{"compound": "U2ZnSe", "space_group": "Cmcm, No. 63", "method": "ML-r²SCAN", "bulk modulus B [GPa]": 71}
{"compound": "Mn4ZnNi10Pt2", "space_group": "Cm, No. 8", "method": "ML-r²SCAN", "plasma energy [eV]": 3.97}